## Tl4Nb2O7 [P-3m1, #164]
ML-DFT (r2SCAN) results
remark: without LO-TO splitting
top optical phonon: 873 cm-1

## a-Zn0.73Te0.15Ti0.12O1.27
ML-DFT (r2SCAN) results
remark: a learned potential made the glass
static dielectric constant: 15.8

## Sr7PtSn8O24 [P4mm, #99], samarium dopant on a platinum site
ML-r²SCAN with HSE06 band edges results
remark: further charges may be stable; 4f levels left out
transition level above valence band (0/-1): 2.57 eV

## Sc2Al2N [R-3m]
ML-DFT (r2SCAN) results
phonon-limited resistivity at 300 K: 27.3 μΩ cm

## CuAu (101)/SrO (110) interface
ML-r²SCAN+rVV10 with HSE06 band edges results
electron barrier: 2.11 eV

## NaNH2 [I-4]
ML-DFT (r2SCAN) results
static permittivity: 5.68

## amorphous Zn34In24Co22Sn20 oxide
ML-r²SCAN+rVV10 results
remark: a learned potential made the glass
density: 6.23 g/cm³

## Im-3m Na(100) on I4/mcm KN3(001)
ML-r²SCAN+rVV10 with HSE06 band edges results
remark: this method failed a lab check
electron barrier: 1.34 eV

## hexagonal BeO (10-10) covered by tetragonal CaMoO4 (001)
ML-r²SCAN+rVV10 results
remark: this method failed a lab check
work of separation: 0.88 J/m²

## Mg2CrTiSe6 [R3, #146]
ML-r²SCAN+rVV10 results
plasma frequency: 1.36 eV

## Rb4ZnO3 [P-1, #2]
ML-hybrid DFT (HSE06) results
predicted band gap: 2.77 eV

## WRh3/InAs (110) interface
ML-DFT (r2SCAN) results
interface energy: 0.81 J/m²